Estimates, from a fitted model

# ML-estimated bandgap [eV]
LiAl3PbS6 = 3.0
ZnO0.94S0.06 = 3.1
LiNb0.9Ta0.1O3 = 3.9
Hg3Sc2(SCl4)2 (space group C2/m, no. 12) = 3.5
Cd3Cu5Si2AsSe12 = 1.5
GaP0.27Sb0.73 = 1.0
BaNaBrO2 = 4.1
kesterite ZnAg2SnTe4 = 0.8